Estimates, from a fitted model

Table. ML-estimated Debye temperature [K].
In₇YbTe₃ | 150
Nd₄N₅ | 350
HoW12 | 340
Y₂SiAs | 380
HfSiAu₂ | 200
IrRe | 450
BaIr₂P₁.₉₆Eu₀.₀₄ | 270
SeNb2Mo (Im-3m) | 370
RuHfSi | 390
CsLuCl4 | 150
Lu0.59MnSc0.41Si | 380
Ir₂EuAl₂ | 250
BaB₃Pd (I4mm) | 400
Al₄CuPd | 400
CoLuS₂ | 280
Ir₀.₅₈Rh₀.₃₄₂Ge₀.₀₁₈Se₂ | 240